Surrogate-model predictions

[surrogate r2SCAN+rVV10] film of body-centered cubic Ta(110) on orthorhombic Ni3B(010): interface separation energy = 5.4 J m-2
[surrogate r2SCAN+rVV10] film of cubic YB12(110) on cubic Xe(110) (remark: this method failed a lab check: work of separation): interface separation energy = 0.3 J m-2
[surrogate r2SCAN+rVV10] film of β-DyH2(110) on monoclinic Cu2SiS3(010) (remark: this method failed a lab check: work of separation): interface separation energy = 1.8 J m-2
[surrogate r2SCAN+rVV10] film of anti-K2NiF4-type Ca4Bi2O(001) on cubic PbSe(100): interface separation energy = 0.6 J m-2
[surrogate r2SCAN+rVV10] Pm-3m MgAu(110) on Pnnm PtGe2(101): interface separation energy = 2 J m-2
[surrogate r2SCAN+rVV10] film of face-centered cubic Pd(100) on cubic Ca(100): interface separation energy = 3.3 J m-2
[surrogate r2SCAN+rVV10] film of rhombohedral NiS(02-21) on hexagonal MoP(10-10): interface separation energy = 1.5 J m-2
[surrogate r2SCAN+rVV10] Fm-3m LaTe(100) on Fm-3m Co(110): interface separation energy = 2 J m-2
[surrogate r2SCAN+rVV10] Fd-3m PrMg2(111) on Fm-3m DyH2(111): interface separation energy = 1.3 J m-2
[surrogate r2SCAN+rVV10] Zr(0001) on LiCl(001) (rock salt structure) (remark: this method failed a lab check: a work of adhesion's change between two substrates): work of interfacial separation per unit area = 0.5 J m-2
[surrogate r2SCAN+rVV10] film of sulvanite-type Cu3TaTe4(110) on cubic ZnSe(110): interface separation energy = 0.6 J m-2
[surrogate r2SCAN+rVV10] film of orthorhombic ThS2(100) on cubic Ge(110): interface separation energy = 1 J m-2